Q: What does ML-r²SCAN+rVV10 give for lithium chloride (LiCl) (I41/amd, #141)?
A: The elastic shear modulus is 19 GPa.

Q: What does ML-r²SCAN+rVV10 give for amorphous Te95Sc5 oxynitride with 14% N (remark: a learned potential made the glass)?
A: The elastic modulus is 44 GPa.

Task: estimate the ML-r²SCAN with HSE06 band edges result for K on the Ba site in hexagonal perovskite Ba3MgSb2O9 (remark: further charges may be stable).
Answer: (0/-) acceptor level above the valence band 0.8 eV

Task: estimate the ML-r2SCAN meta-GGA result for Ni64Ta8B28 metallic glass (at.%) (remark: a learned potential made the glass).
Answer: E_form -0.2 eV atom⁻¹

Q: What does ML-r²SCAN+rVV10 give for the (01-11) surface of CsIn3Cl8 (P-3m1)?
A: The E_vac − E_VBM is 6.8 eV.

Q: What does ML-PBEsol+U give for NiSnTaO6 (P42nm) (remark: without LO-TO splitting)?
A: The ω_max(Γ) is 796 cm^-1.

Task: estimate the ML model of a dielectric-dependent hybrid + spin-orbit coupling result for the Ba0.5Pb0.5Hf0.75Sn0.25O3/K0.5Ag0.5Ta0.5Nb0.5O3 heterojunction, pseudomorphic on SrTiO3(001) (remark: this method failed a lab check).
Answer: ΔE_c (K0.5Ag0.5Ta0.5Nb0.5O3 relative to Ba0.5Pb0.5Hf0.75Sn0.25O3) -1.4 eV

Q: What does ML-r2SCAN meta-GGA give for the (01-12) surface plane of CsIrPbH6 (P3m1, #156)?
A: The E_surf is 0.2 J/m2.

Q: What does ML-r²SCAN with HSE06 band edges give for Nb3Ir on Ge(110) (remark: this method failed a lab check)?
A: The barrier height Φ_Bn is 0.5 eV.

Task: estimate the ML-HSE06 hybrid DFT result for CrTi17O36 (Cm, #8).
Answer: ε_∞ 5.2

Q: What does ML-r²SCAN+rVV10 give for a-(ZnO)0.8(GeO2)0.12(WO3)0.08 (remark: a learned potential made the glass)?
A: The E_form is -1.7 eV atom⁻¹.

Task: estimate the ML-r2SCAN meta-GGA result for InNb3O9 (P21/m, #11).
Answer: estimated band gap 3.1 eV

Task: estimate the ML-r²SCAN+rVV10 result for LiMg2GaSe4 (I-42m, #121).
Answer: estimated band gap 3.0 eV

Task: estimate the ML-r²SCAN+rVV10 result for amorphous Ge33Sb38S15Se14 (remark: a learned potential made the glass).
Answer: gravimetric density 5.1 g/cm³

Q: What does ML-r²SCAN+D3 give for a-Si18Sb9S73 (at.%) (remark: a learned potential made the glass)?
A: The E_form is -0.4 eV atom⁻¹.

Q: What does ML-r²SCAN+rVV10 give for caesium tetrachlorocuprate (Cs2CuCl4) (Cmce, #64) (remark: without LO-TO splitting)?
A: The ω_max(Γ) is 290 cm^-1.